Output of a DFT surrogate for materials that may not exist (not simulated directly):

With ML-r2SCAN+rVV10, we obtain for the rock salt-structured CaO(110)/Tl(0001) interface (remark: this method failed a lab check) a W_sep of 0.9 J/m2.

With ML-r2SCAN+rVV10, we obtain for rhombohedral CdHgW4S8 (space group R32) an incompressibility of 58 GPa.

With ML-HSE06+D3, we obtain for tetragonal Li2YInSe4 (space group I-4) a predicted energy band gap of 3.1 eV.

With ML-r2SCAN+rVV10, we obtain for a (100)-oriented surface of orthorhombic BaAu2GeTe4 (space group I222) a surface energy σ of 0.3 J/m2.

With ML-r2SCAN+rVV10 with HSE06 band edges, we obtain for monolayer MoS2 on WSi2(110) (remark: this method failed a lab check) a barrier height Φ_Bn of 0.5 eV.

With ML-r2SCAN+rVV10 with HSE06 band edges, we obtain for P63mc InN(10-10) on C2/c SrGa4O7(100) a valence-band edge of InN above that of SrGa4O7 of 1.4 eV.

With ML-HSE06+SOC, we obtain for In0.125Al0.875As0.0625Sb0.9375/ZnSe0.375Te0.625 on GaSb(110) (remark: this method failed a lab check) a conduction-band edge of ZnSe0.375Te0.625 above that of In0.125Al0.875As0.0625Sb0.9375 of -0.5 eV.

With ML-r2SCAN+rVV10 with HSE06 band edges, we obtain for F-43m NbFeSb(100) on P6_3/mmc WSe2(0001) a valence-band edge of NbFeSb above that of WSe2 of 0.3 eV.

Calculations on non-crystalline silicon tantalum oxynitride (Si0.59Ta0.41O1.103N0.735) with an ML model of a learned potential yield a density of 4.9 g/cm^3.

With ML-r2SCAN with HSE06 band edges, we obtain for a Bi interstitial in hexagonal CsSnBi (space group P6_3mc) (Δμ at the growth limit of lowest defect ΔH_f) (remark: further charges may be stable) a ΔH_f (E_F = E_VBM + E_g/2) of 1.6 eV.

With ML-r2SCAN meta-GGA, we obtain for non-crystalline boron aluminum silicon oxynitride (B0.47Al0.35Si0.18O0.651N0.626) (remark: a learned potential made the glass) a zero-frequency dielectric constant of 6.8.

With ML-r2SCAN meta-GGA, we obtain for a TiSe contact to BP(001) an interfacial energy of 1.2 J/m2.

With ML-r2SCAN meta-GGA, we obtain for tetragonal Ni3Ga4O9 (space group P-42_1c) a static dielectric constant of 11.

With an ML model of a learned potential, we obtain for amorphous Si60Sc32La8 oxide a density of 3.0 g/cm^3.

With ML-r2SCAN meta-GGA, we obtain for trigonal K3Mg2PdF9 (space group P-3m1) a hole effective mass m_p* of 11 m_0.

With ML-r2SCAN+D3, we obtain for non-crystalline Se0.44Ge0.24Sb0.18Si0.14 (remark: a learned potential made the glass) a predicted E_g excluding tail states of 1.4 eV.

With ML-r2SCAN meta-GGA, we obtain for a (101)-oriented surface of tetragonal TlSc5Te4 (space group I4/m) a work function of 3.2 eV.

Calculations on orthorhombic Cs2Au3 (space group Immm) with ML-r2SCAN+rVV10 yield an enthalpy of formation of -0.3 eV/atom.

With ML-RPBE, we obtain for a (110)-oriented surface of tetragonal Ti2VSi2 (space group P4/mbm) a CH3 adsorption energy (RPBE) of -0.2 eV.

Calculations on an Immm Na2PtO2(001)/P-3m1 SrMg2Sb2(0001) stack with ML-r2SCAN+rVV10 (remark: this method failed a lab check) yield a W_sep of 0.9 J/m2.

With ML-r2SCAN+U and HSE06, we obtain for monoclinic Ni3OF5 (space group P2_1/c) a static dielectric constant of 5.7.

With ML-r2SCAN+rVV10 with HSE06 band edges, we obtain for interstitial H in GeTe (space group R3m) (in the growth that favours it most) (remark: further charges may be stable) a ΔH_f (E_F = E_VBM + E_g/2) of 1.8 eV.

Calculations on a (010)-oriented surface of monoclinic Lu15YO16Se8 (space group Cm) (from the bulk band edges) with ML-HSE06 hybrid DFT yield a valence band maximum below the vacuum level of 5.1 eV.

Calculations on non-crystalline BCNH (atomic ratio B:C:N:H = 12:73:4:11, 2.111 g/cm3) with ML-r2SCAN+rVV10 (remark: a learned potential made the glass) yield a per-atom formation energy of 0.3 eV/atom.